Surrogate-model predictions

Crystal	Functional	Work of separation [J/m²]
tetragonal PdHg(101)/hexagonal Sr(0001)	ML-predicted r2SCAN+rVV10	1.9